Machine-learning estimates, not calculations

R-3c Ti2O3 (11-20) on a P63/mmc Sr (10-10) substrate by estimated r2SCAN+rVV10 -> ideal work of separation 1.37 J/m2
P6/mmm SrPd5 (0001) on a Pmmn CuTe (001) substrate by estimated r2SCAN+rVV10 -> ideal work of separation 1.58 J/m2
I4/mmm In (101) on a Pm-3m YbPd (110) substrate by estimated r2SCAN+rVV10 -> ideal work of separation 1.86 J/m2
P63/mmc Na3As (10-10) on a P-3m1 Nd2O3 (0001) substrate by estimated r2SCAN+rVV10 -> ideal work of separation 0.5 J/m2
Ti2N (111) (anti-rutile type)/Rh (111) interface by estimated r2SCAN+rVV10 (remark: this method has passed no lab check, and failed one on pairs that react) -> ideal work of separation 4.47 J/m2
Fm-3m Pt (100) on a C2/m TiO (201) substrate by estimated r2SCAN+rVV10 -> ideal work of separation 4.52 J/m2
NbSi2 (0001) (C40 type)/Ti (0001) interface by estimated r2SCAN+rVV10 (remark: this method has passed no lab check, and failed one on pairs that react) -> ideal work of separation 4.58 J/m2
P-6m2 MoP (0001) on a Fm-3m BaF2 (111) substrate by estimated r2SCAN+rVV10 (remark: this method failed a lab check: work of separation) -> ideal work of separation 0.82 J/m2
Pbam Y4C5 (010) on a Pm-3m Ti3AlN (110) substrate by estimated r2SCAN+rVV10 -> ideal work of separation 3.8 J/m2
I-42d AgAlTe2(110) on F-43m GaSb(110) by estimated r2SCAN+rVV10 -> ideal work of separation 1.01 J/m2
Pm-3m ScPt (110) on an Im-3m W (100) substrate by estimated r2SCAN+rVV10 -> ideal work of separation 3.93 J/m2
Fddd InOF (011) on a P2/c InTaO4 (11-1) substrate by estimated r2SCAN+rVV10 -> ideal work of separation 1.58 J/m2